Crystal	Space group	Theory	Remark	Result
hexagonal KMnI₃	P6₃/mmc	ML-r²SCAN+U+rVV10	without LO-TO splitting	highest phonon wavenumber at q = 0 (without LO–TO splitting) 187 cm-1
triclinic V₃InPdO₁₂F₃	P1̄	ML-DFT (r2SCAN)	-	effective mass of holes 8.5 m0
monoclinic Fe₁₁Cu₂BiAsO₂₂	P2₁	ML-r²SCAN+U	-	conduction-band effective mass 7.1 m0
monoclinic BiMoO₄	C2/m	ML-DFT-PBEsol	-	ΔHf -1.69 eV per atom